* Sr3SiO4S in Pnma, interstitial O (O_{i}) diffusion, path: the easiest: ML-HSE06 on a learned potential's paths activation barrier for hopping 0.54 eV
* La2Fe12Mo3Pd4Ru3 in Amm2: ML-HSE06 estimated energy band gap 0.00 eV
* ZnNi5Se8 in F-43m: ML-HSE06 estimated energy band gap 0.00 eV
* Ba12Si3O5 in Ia-3d: ML-r2SCAN plasma energy 1.22 eV